# ML estimates for known or invented materials (not calculations)

Crystal & Space group & Theory & Interband ε2 (0.5 eV) \\
\hline
monoclinic Hf$_2$NiIrRu & Pm & ML-r²SCAN & 56 \\
tetragonal Y$_3$Mg$_2$Ga$_5$Ni$_3$Pd$_2$ & P4$_2$/nnm & ML-r²SCAN & 93 \\